Crystal	Symmetry	System	Theory	Remark	Result
Al₁₁Y₃	Immm	(001) surface plane	ML-r2SCAN meta-GGA	-	E_vac − EF 4.0 eV
TiN(001) on top of BaO(001)	-	-	ML-r2SCAN+rVV10	this method failed a lab check	work of separation (WoS) 0.7 J m⁻²
TaN(101̄0) (P6̄2m)/Cs₂P₃(001)	-	-	ML-r2SCAN+rVV10 with HSE06 band edges	this method failed a lab check	electron Schottky barrier 1.1 eV
BeTi₆B₄	Cmce	(001) surface plane	ML-r2SCAN meta-GGA	-	surface energy σ 2.6 J m⁻²
β-Al₁.₅In₀.₂₅Ga₀.₂₅O₃/β-Ga₁.₅In₀.₅O₃ heterojunction, (010) orientation, at the in-plane lattice constant of β-AlGaO₃	-	-	an ML model of a dielectric-dependent hybrid with spin–orbit coupling	this method failed a lab check	Ec(β-In₀.₅Ga₁.₅O₃) - Ec(β-Al₁.₅In₀.₂₅Ga₀.₂₅O₃) -1.5 eV
La solute in Co at 600 K	-	-	ML-r2SCAN meta-GGA	-	free energy of grain boundary segregation -2.0 eV
GdOBr	P4/nmm	-	ML-HSE06 hybrid DFT	-	static dielectric constant κ 13
AuNi₄Mn	F4̄3m	-	ML-DFT (PBEsol)	-	resistivity ρ at 300 K 7 micro-ohm cm
amorphous SiO₂/HfO₂ interface modified by an oxide layer of 75 at.% Ti and 25 at.% Ho on a cation basis	-	-	ML-r2SCAN meta-GGA	a learned potential made the glass; this method failed a lab check; the HfO2 is largely crystalline	Vt shift -0.11 V
a-(TeO₂)₀.₈₂₄(Nb₂O₅)₀.₁₃₅(Al₂O₃)₀.₀₄₁	-	-	ML-r2SCAN meta-GGA	a learned potential made the glass	εs 23
WBi₂AlTi₂O₁₂	Cc	-	ML-HSE06 hybrid DFT	-	predicted Eg 0.7 eV
Zn₉Co₂La	I4₁/amd	-	ML-r2SCAN meta-GGA	-	plasma frequency ωp 2.3 eV
PbS(100)/t-HfO₂(100) stack	-	-	ML-r2SCAN+rVV10 with HSE06 band edges	-	Ev(PbS) - Ev(HfO₂) 3.0 eV
Cu3Al4GaSe6	R3	-	ML-HSE06 hybrid DFT	-	predicted Eg 1.9 eV
Co₂B(110)/trigonal SiO₂(011̄1)	-	-	ML-r2SCAN+rVV10 with HSE06 band edges	this method failed a lab check	electron Schottky barrier 3.5 eV
PtPd₂Hf₃	I4̄m2	-	ML-r2SCAN meta-GGA	without LO-TO splitting	highest phonon wavenumber at q = 0 (without LO–TO splitting) 179 cm^-1
Ba0.5Sr0.5HfO3/SrSnO3 on LaBiO3(001)	-	-	an ML model of a dielectric-dependent hybrid with spin–orbit coupling	this method failed a lab check	Ec(SrSnO₃) - Ec(Ba₀.₅Sr₀.₅HfO₃) -2.2 eV
Ga₄GeTe₃	Pm3̄m	-	ML-r2SCAN+rVV10	-	shear elastic modulus 31 GPa
Ta2NiSe6	P-3m1	-	ML-r2SCAN+rVV10	-	plasma frequency ωp 1.8 eV
a-ZrO₂ with a Zn₃Sn overlayer	-	-	ML-r2SCAN meta-GGA	a learned potential made the glass	unrelaxed work of separation 0.6 J m⁻²
CuTl₈Mn₃Br₈F₈	P2₁	-	ML-HSE06 hybrid DFT	-	predicted Eg 2.7 eV
AgMg(110) on TaN(10−10) (tungsten carbide structure)	-	-	ML-r2SCAN+rVV10	this method failed a lab check	work of separation (WoS) 1.6 J m⁻²
C₁₁H₈O₃	Fmm2	-	ML-DD-RSH-CAM with spin-orbit coupling	-	predicted Eg 5.0 eV
Mo₂Mg₄O₉	C2/c	-	ML-r2SCAN+U and HSE06	-	ion-clamped dielectric constant 4.1